{"compound": "YBi2O4Br", "space_group": "P4/mmm", "method": "ML-r²SCAN+rVV10", "formation energy per atom [eV/atom]": -2.22}
{"compound": "Li2MnAl", "space_group": "R-3m", "system": "(11-20) surface", "method": "ML-r²SCAN", "surface energy [J m⁻²]": 0.96}
{"compound": "P21/m ZrSe3(001) on P4/nmm CaHI(001)", "method": "ML-r²SCAN+rVV10 with HSE06 band edges", "band offset VBM(ZrSe3) − VBM(CaHI) [eV]": 0.88}
{"compound": "Nd3NO3(102) surface", "space_group": "Pnma, orthorhombic", "method": "ML-r²SCAN+D4", "remark": "4f levels left out", "valence band maximum below the vacuum level [eV]": 3.45}